Neural-network predictions for real and hypothetical materials (not calculations):

hexagonal WS2 (0001)/pyrochlore-type La2Zr2O7 (110) heterostructure; ML-r²SCAN+rVV10 with HSE06 band edges; valence offset (film less substrate): 1.16 eV
SiC (110) [F-43m]/monoclinic HfZrO4 (102) [ferroelectric hafnia (210)] heterostructure; ML-r²SCAN+rVV10 with HSE06 band edges; valence offset (film less substrate): 2.30 eV
P-4m2 InGaAs2(001) [zincblende (100)] on Cmcm SnSe(010); ML-r²SCAN+rVV10 with HSE06 band edges; valence offset (film less substrate): 0.11 eV
cubic KCl (110)/cubic Cu3TaS4 (110) heterostructure; ML-r²SCAN+rVV10 with HSE06 band edges; valence offset (film less substrate): -2.58 eV
trigonal AgScSe2 (0001)/rhombohedral Al2O3 (0001) heterostructure; ML-r²SCAN+rVV10 with HSE06 band edges; valence offset (film less substrate): 2.61 eV
rhombohedral RbLuSe2 (0001)/tetragonal BaTiO3 (110) heterostructure; ML-r²SCAN+rVV10 with HSE06 band edges; valence offset (film less substrate): 3.18 eV
rhombohedral CdCN2 (11-20)/grossite CaAl4O7 (11-1) heterostructure; ML-r²SCAN+rVV10 with HSE06 band edges; valence offset (film less substrate): 1.39 eV
orthorhombic Cu2ZnSiS4 (110)/cubic Si (100) heterostructure, lattice match 2; ML-r²SCAN+rVV10 with HSE06 band edges; valence offset (film less substrate): -0.76 eV